At the ML-r²SCAN level, Y2Be2Ni3Mo3 [#127] shows a mean linear thermal expansion at 300 K of 8.4 ppm/K.